Estimates, from a fitted model

Columns: ML-estimated formation enthalpy [eV/atom]; ML-estimated modulus of rigidity [GPa]; ML-estimated highest phonon frequency [cm-1]; ML-estimated Debye temperature [K]
potassium terbium chloride KTbCl4 (P-6): -2.53 11 253 200
PRuO4: -1.83 59 1085 498
CoZnNb2Br2O12: -1.39 31 919 343
TbOF: -4.21 70 495 405
Sr2AsH4F13: -2.65 14 1595 285
Ir-Pt compound Ir0.3Pt0.7: 0.07 100 196 289
Lu-Rh compound Lu3Rh4: -0.83 45 223 241
CuLaTeF3: -2.76 25 403 246